These calculated values have been blurred a little, so none is exact

polar orthorhombic HfO2, Si substituting for Hf adjacent to O at an interstitial site / approximate HSE06 / energy released by the reaction Si_Hf(0) + O_i(-2) → Si_Hf–O_i(-2): 0.94 eV
4H-SiC in P63mc, empty Si lattice site next to a single O interstitial / approximate HSE06 (remark: v_Si–O_i(0) can rearrange into a lower defect; v_Si–O_i can rearrange into a lower defect) / ε(+1/0) − E_V: 0.42 eV
zinc-blende SiGe in F-43m, C-on-Si substitution paired with P occupying one Ge site at nearest-neighbour distance, an ordered alloy / approximate HSE06 (remark: C_Si–P_Ge(0) can rearrange into a lower defect; C_Si(0) can rearrange into a lower defect) / neutral-state association energy: -0.01 eV
α-quartz SiO2 in P3221, H at an interstitial site as a nearest neighbour of C on the O sublattice / approximate HSE06 / energy lowering upon pairing, C_O(0) + H_i(-1) → C_O–H_i(-1): 4.32 eV